Estimates for ideal, clean interfaces

formula	method	remark	work of separation [J/m²]
Sb(0001) coating on TiAl-ended Ti3AlC(111) (antiperovskite type)	ML-estimated r2SCAN+rVV10	this method has passed no lab check, and failed one on pairs that react	1.89
R-3m NaInS2(10-14) on Pnma LaScO3(100)	ML-estimated r2SCAN+rVV10	-	0.88
tetragonal CaWO4(101)/cubic ZnRh2O4(111) junction	ML-estimated r2SCAN+rVV10	-	1.56
tetragonal TaRu(101)/orthorhombic NiSi(111) junction	ML-estimated r2SCAN+rVV10	-	4.26